Machine-learning estimates, not calculations

crystal, method, remark, work per unit area to separate the interface into two free surfaces [J/m^2]
ThIr5(10-10) [P6/mmm] on a ZnGeP2(100) [I-42d] substrate, estimated r2SCAN+rVV10, this method failed a lab check: work of separation, 3.19
Co2MnAl(110) [Fm-3m] on a NiGe(101) [Pnma] substrate, estimated r2SCAN+rVV10, -, 3.36
P-3m1 ZrS2(0001) on C2/m BaBiO3(001), estimated r2SCAN+rVV10, -, 0.39
ScB2(0001) [P6/mmm] on a Rb2TeCl6(111) [Fm-3m] substrate, estimated r2SCAN+rVV10, this method failed a lab check: work of separation, 2.72
Cr3C2(001) [Pnma] on a Ta2C(0001) [P-3m1] substrate, estimated r2SCAN+rVV10, -, 5.44
Ni2Ge(001) [Pnma] on a TeO3(01-12) [R-3c] substrate, estimated r2SCAN+rVV10, this method failed a lab check: work of separation, 3.35
R-3m Tl2O(0001) on Pmc21 AlGaN2(010) [wurtzite (10-10)], estimated r2SCAN+rVV10, -, 0.68
TaSi2(10-11) [P6422] on a Sm(0001) [P63/mmc] substrate, estimated r2SCAN+rVV10, -, 3.04